Compound & Symmetry & Case & Functional & Surface energy [J/m²] \\
\hline
BiGaS₅Sr₂(101̄) slab & C2/m, no. 12 & - & ML-r2SCAN+rVV10 & 0.54 \\
BMoRh₃(100) slab & Pm3̄m, no. 221 & - & ML-DFT (PBEsol) & 2.03 \\
N₅Sc₄Y(112̄0) slab & P6₃/mmc, no. 194 & - & ML-r2SCAN meta-GGA & 1.93 \\
Y4AsPTe2 & P2/m & (101) surface & ML-r2SCAN+rVV10 & 0.91 \\
Fe₂Mn₆O₁₈W₃(1̄11) slab & P1, no. 1 & - & ML-r2SCAN+U & 0.83 \\
B₂InNbO₆(010) slab & Pmn2₁, no. 31 & - & ML-r2SCAN meta-GGA & 0.17 \\
La5O3N3 & P-62m & (11-21) surface & ML-r2SCAN meta-GGA & 0.77 \\
AuCuSn(110) slab & F4̄3m, no. 216 & - & ML-r2SCAN meta-GGA & 0.85 \\
O₂₂Re₂W₅(001) slab & P1̄, no. 2 & - & ML-r2SCAN+U & 0.22 \\
Bi₉La₆Pd₁₅RuZn(011) slab & Ibam, no. 72 & - & ML-r2SCAN meta-GGA & 0.84 \\
Br₇Cl₃KLaPb₃(0001) slab & P3̄1c, no. 163 & - & ML-r2SCAN+rVV10 & 0.11 \\
Cr₂Mo(001) slab & I4/mmm, no. 139 & - & ML-r2SCAN+rVV10 & 3.19 \\